BaSr2ZnSi2O8 (space group P-1)
functional: ML-r2SCAN
bulk elastic modulus: 89 GPa